Estimates, from a fitted model

# ML-estimated characteristic Debye temperature [K]; ML-estimated tensile modulus [gigapascals]; ML-estimated formation enthalpy per atom [eV/atom]
Li₄Ce₅O₁₂ (Fd3̄m, no. 227) | 440 150 -3.24
Tl₂Mg₃ (P6₃/mmc, no. 194) | 170 33 -0.08
Ba₀.₈₉Ru₀.₀₈Ir₃.₉₂P₁₂ | 400 230 -0.75
NaSi₂As₂ | 290 55 -0.33
YbGd₁₃ | 170 50 -0.06
CeGe₂Pt₄ | 220 130 -0.81
Ti₄S₃ | 490 160 -1.39
neodymium magnesium titanate | 500 220 -3.56
DyVGaMo8Pd | 340 200 -0.12
TiHfMgC | 390 170 -0.55
Ca₂RhO₄ | 430 130 -2.33
SrFeAsO | 300 100 -1.65
Na₂H₂PbBr₄O₆N₈ | 180 18 -0.44
Ta₂CS | 360 250 -0.89
H₃Dy₂BiO₆ | 330 100 -2.25
LuLa2 | 150 45 -0.06